| Crystal | Symmetry | Theory | Stabilisation energy of the electron polaron [meV] |
|---|---|---|---|
| Ag₄(SO₄)Se | P2₁3 | ML-r2SCAN | 30 |